Predictions of a model fitted to DFT:

Task: estimate the ML-r2SCAN+rVV10 result for amorphous Hf22.2In5.5W4.9O67.4 (remark: a learned potential made the glass).
Answer: formation energy -3.16 eV atom⁻¹

Q: What does ML-r2SCAN+rVV10 give for amorphous In17.5Sn12.6Al5Zn3O61.9 (remark: a learned potential made the glass)?
A: The formation energy is -1.93 eV atom⁻¹.

Q: What does ML-r2SCAN+rVV10 give for amorphous Ba26.1Hf16O58 (remark: a learned potential made the glass)?
A: The formation energy is -3.36 eV atom⁻¹.

Q: What does ML-r2SCAN+rVV10 give for amorphous ZnN (atomic ratio Zn:N = 47:53, 2.151 g/cm3) (remark: a learned potential made the glass)?
A: The formation energy is -0.08 eV atom⁻¹.

Q: What does ML-r2SCAN+rVV10 give for amorphous SbTeSeS (atomic ratio Sb:Te:Se:S = 37:30:28:5) (remark: a learned potential made the glass)?
A: The formation energy is -0.10 eV atom⁻¹.

Task: estimate the ML-r2SCAN+rVV10 result for amorphous Ba51Mg39Hf10 oxide (remark: a learned potential made the glass).
Answer: formation energy -3.01 eV atom⁻¹

Q: What does ML-r2SCAN+rVV10 give for amorphous Hf25.9Zr11.1O40.9N22 (remark: a learned potential made the glass)?
A: The formation energy is -2.97 eV atom⁻¹.

Task: estimate the ML-r2SCAN+rVV10 result for amorphous Hf67Nb19Zr14 oxide (remark: a learned potential made the glass).
Answer: formation energy -3.54 eV atom⁻¹

Task: estimate the ML-r2SCAN+rVV10 result for amorphous SiC:H (16 at.% Si, 63 at.% C and 21 at.% H, 1.864 g/cm3) (remark: a learned potential made the glass).
Answer: formation energy 0.34 eV atom⁻¹

Task: estimate the ML-r²SCAN result for amorphous FeCrCoC (atomic ratio Fe:Cr:Co:C = 64:22:6:8) (remark: a learned potential made the glass).
Answer: formation energy 0.25 eV atom⁻¹

Task: estimate the ML-r2SCAN+rVV10 result for amorphous GaSbTe (atomic ratio Ga:Sb:Te = 21:49:30) (remark: a learned potential made the glass).
Answer: formation energy -0.04 eV atom⁻¹

Q: What does ML-r2SCAN+rVV10 give for amorphous Si46Mo38B16 oxynitride with 58% N (remark: a learned potential made the glass)?
A: The formation energy is -1.59 eV atom⁻¹.